Ag2LiPS4 in Pmmm by ML-DD-r2SCANH with spin-orbit coupling => predicted band gap 3.00 eV
Ag₂In₂Se₃S in P4₁, no. 76 by ML-HSE06+D3 => predicted band gap 1.21 eV
Tl₃Mg₂ZnI₉ in C2/m, no. 12 by ML-hybrid DFT (HSE06) => predicted band gap 3.00 eV
Zr₂OSe₃ in P2₁/m, no. 11 by ML-G0W0 with spin-orbit coupling => predicted band gap 1.67 eV
BaMgHfSe₄ in Pnma, no. 62 by ML-hybrid DFT (HSE06) => predicted band gap 1.81 eV
Ga2S3 in P61 by ML-hybrid DFT (HSE06) => predicted band gap 2.97 eV
BaSrIrO₄ in I4mm, no. 107 by ML-hybrid DFT (HSE06) => predicted band gap 0.00 eV
Sb₂SrO₄ in P4₂/mbc, no. 135 by ML-hybrid DFT (HSE06) => predicted band gap 3.67 eV
LuBiO₃ in R3̄, no. 148 by ML-hybrid DFT (HSE06) => predicted band gap 3.91 eV
Cs₂KNaMo₂S₈ in Pmc2₁, no. 26 by ML-HSE06+D3 => predicted band gap 2.30 eV
Sr₅SnTe₆ in C2/m, no. 12 by ML-hybrid DFT (HSE06) => predicted band gap 2.49 eV
Fe₂ZnTe₂O₈ in P2₁/c, no. 14 by ML-hybrid DFT (HSE06) => predicted band gap 3.60 eV